Surrogate-model predictions

[surrogate HSE06] 3C-carborundum [F-43m], copper–vacancy pair moving on the carbon sublattice, q = -1: migration barrier = 5.06 eV